# Machine-learning estimates

SbTeSe4 (P2/m, monoclinic) by ML-r²SCAN, from the Fermi surface → average plasma frequency 2.70 eV
a-Zr0.5La0.28Lu0.11Si0.11O1.81 by ML-r²SCAN+rVV10 (remark: a learned potential made the glass) → elastic modulus 108 GPa